According to ML-r²SCAN+rVV10 with HSE06 band edges, the Mg (0001)/ML ZrS₂ junction (remark: this method failed a lab check) has an electron barrier of 0.34 eV.

According to ML-r²SCAN+rVV10 with HSE06 band edges, the Cu (100)/ML TiS₃ junction (remark: this method failed a lab check) has an electron barrier of 0.20 eV.

According to ML-r²SCAN+rVV10 with HSE06 band edges, the Ru (101̄0)/ML GaS junction (remark: this method failed a lab check) has an electron barrier of 0.90 eV.

According to ML-r²SCAN+rVV10 with HSE06 band edges, monolayer MoSSe (Se side down) on Cd(10-10) (remark: this method failed a lab check) has an electron barrier of 0.68 eV.

According to ML-r²SCAN+rVV10 with HSE06 band edges, the ZrSiTe/ML Sb₂Te₃ junction (remark: this method failed a lab check) has an electron barrier of 0.39 eV.

According to ML-r²SCAN+rVV10 with HSE06 band edges, the Nb₂CS₂/ML PtTe₂ junction (remark: this method failed a lab check) has an electron barrier of 1.02 eV.

According to ML-r²SCAN+rVV10 with HSE06 band edges, the PdTe₂/ML α-In₂Se₃ (octahedral In down) junction (remark: this method failed a lab check) has an electron barrier of -0.30 eV.

At the ML-r²SCAN+rVV10 with HSE06 band edges level, the NbSe₂/ML MoSSe (S side down) junction (remark: this method failed a lab check) shows an electron barrier of 1.18 eV.